Output of a DFT surrogate for known or invented materials (not calculations).

## TaIn4GePbS5 in P1
ML-DFT (r2SCAN) results
B0: 29.1 GPa